Formula & Space group & System & Theory & Remark & Result \\
\hline
GaTa$_3$ & #63 & - & ML-r²SCAN, from the Fermi surface & - & mean plasma frequency 3.15 eV \\
CaAu3Pt2 & Immm & - & ML-r²SCAN & - & plasma frequency 4.32 eV \\
InN$_2$Sc$_2$(0001) slab & #160 & - & ML-r²SCAN & - & work function 4.08 eV \\
ClMoO$_4$Tm & #59 & - & ML-r²SCAN & - & electronic permittivity 3.48 \\
SiMn$_2$(PO$_4$)$_2$·H$_2$O(112) slab & #14 & - & ML-r²SCAN+U & - & ionization potential 6.24 eV \\
Be$_{0.9}$Si$_{0.1}$O$_{1.1}$ gate dielectric on 4H-SiC & - & - & ML-r²SCAN with hybrid band edges & a learned potential made the glass; this method failed a lab check & electron barrier 2.18 eV \\
CoNbO$_6$Rb$_2$ & #14 & - & ML-HSE & - & predicted band gap 2.14 eV \\
Se$_9$Ta$_2$ & #147 & N at the Se position & ML-HSE & further charges may be stable & transition level above valence band (0/-1) 0.82 eV \\
Cr6N5 & P-6m2 & neutral N vacancy, N-rich & ML-r²SCAN & - & defect formation energy 1.53 eV \\
InO$_7$TaW & #1 & - & ML-r²SCAN+rVV10 & - & energy of formation -2.49 eV per atom \\
Au$_4$Ga$_5$GeIrLa$_2$Sc$_8$ & #115 & - & ML-r²SCAN & - & plasma frequency 2.17 eV \\
amorphous Ge$_{0.54}$Si$_{0.17}$Zr$_{0.15}$In$_{0.14}$O$_{1.93}$ & - & - & ML-r²SCAN with HSE06's shift & a learned potential made the glass; this method failed a lab check & predicted Tauc gap 4.63 eV \\
amorphous GeSrO$_x$N$_y$ (Ge:Sr = 87:13, O:N = 74:26) & - & - & ML-r²SCAN+rVV10 & a learned potential made the glass & formation energy -1.49 eV/atom \\
In (101)/Al$_2$O$_3$ (100) (β-gallia type) interface & - & - & ML-r²SCAN+rVV10 & this method failed a lab check & work of separation 0.36 J/m² \\
FePt$_4$(121) slab & #87 & - & ML-r²SCAN & - & work function 5.40 eV \\
β-(Al$_x$Ga$_{1-x}$)$_2$O$_3$ (x = 0.375)/β-Al$_{1.25}$In$_{0.5}$Ga$_{0.25}$O$_3$ heterojunction, (010) orientation, at the in-plane lattice constant of β-In$_{0.25}$Ga$_{1.75}$O$_3$ & - & - & an ML model of a dielectric-dependent hybrid + SOC & this method failed a lab check & electron barrier from the first layer into the second -0.27 eV \\
Ni$_4$Zr$_3$ & #148 & - & ML-r²SCAN & - & bulk modulus 154 GPa \\
amorphous Bi$_{0.49}$Ti$_{0.39}$La$_{0.12}$O$_{1.695}$ & - & - & ML-r²SCAN & a learned potential made the glass & static dielectric constant 28.3 \\
IrTe$_2$ contact to monolayer MoSe$_2$ & - & - & ML-r²SCAN+rVV10 & - & unrelaxed work of separation 0.32 J/m² \\
Au(001) on TiSi2(111) (C54 structure) & - & - & ML-r²SCAN+rVV10 & this method failed a lab check & work of separation 2.39 J/m² \\
Ru$_3$Hf/SiO$_2$ & - & - & ML-r²SCAN & a learned potential made the glass; this method failed a lab check & effective work function 4.17 eV \\
orthorhombic Nd$_{2}$AgP$_{3}$ & Pnma, No. 62 & - & ML-r²SCAN & 4f levels left out & predicted band gap 0.00 eV \\
HgP2 & Pna21 & O on P's site, in the growth that favours it most & ML-r²SCAN with HSE06 band edges & further charges may be stable & formation energy with Fermi level in mid gap 1.95 eV \\
Pt2HfO6 & Cmmm & Pt migration by the vacancy mechanism, charge: 3, path: the easiest & ML-HSE06 on a learned potential's paths & - & migration barrier 2.77 eV \\
amorphous Ge$_{17}$Hf$_{37}$Se$_{11}$Te$_{35}$ & - & - & ML-r²SCAN with HSE06's shift & a learned potential made the glass; this method failed a lab check & predicted Tauc gap 1.69 eV \\
AsBaFe$_2$O$_{10}$Se$_2$ & #152 & - & ML-HSE & - & predicted band gap 3.26 eV \\
Sb (01$\bar{1}$2) contact to monolayer PbI$_2$ & - & - & ML-r²SCAN+rVV10 & - & unrelaxed work of separation 0.23 J/m² \\
BaP$_2$Si$_2$(110) slab & #105 & from the bulk band edges & ML-HSE & - & ionization potential 3.97 eV \\
amorphous LaSiTiO$_x$N$_y$ (La:Si:Ti = 57:35:8, O:N = 77:23) & - & - & ML-r²SCAN & a learned potential made the glass & formation energy -2.95 eV/atom \\
interface between Li and AlN (000$\bar{1}$) & - & - & ML-r²SCAN & - & interface energy 1.16 J/m² \\
Cs2TiBr6 & Fm-3m & - & ML-r²SCAN+rVV10 & - & bulk modulus 15.7 GPa \\
O$_6$Sr$_3$W(01$\bar{1}$2) slab & #148 & from the bulk band edges & ML-HSE & - & ionization potential 5.18 eV \\